# Learned estimates of DFT results for possibly hypothetical materials (not calculations)

Crystal  Symmetry  Theory  Formation energy [eV per atom]
hexagonal BaMgAg3  P6_3/mmc  ML-DFT-r2SCAN  -0.2